- a-La₀.₆Ga₀.₄O₁.₅ gate dielectric on GaN: ML-r²SCAN with hybrid band edges (remark: a learned potential made the glass; this method failed a lab check) conduction band offset (CBO, La₀.₆Ga₀.₄O₁.₅ relative to GaN) 1.44 eV
- amorphous B2Si2O7 on Si: ML-r²SCAN with hybrid band edges, after melting in r²SCAN (remark: this method failed a lab check) conduction band offset (CBO, B₂Si₂O₇ relative to Si) 3.53 eV
- amorphous Y0.6Al0.4O1.5 on GaP: ML-r²SCAN with hybrid band edges (remark: a learned potential made the glass; this method failed a lab check) conduction band offset (CBO, Y₀.₆Al₀.₄O₁.₅ relative to GaP) 1.49 eV
- a-Sc₀.₇Si₀.₃O₁.₆₅ gate dielectric on SiGe₃: ML-r²SCAN with hybrid band edges (remark: a learned potential made the glass; this method failed a lab check) conduction band offset (CBO, Sc₀.₇Si₀.₃O₁.₆₅ relative to SiGe₃) 2.80 eV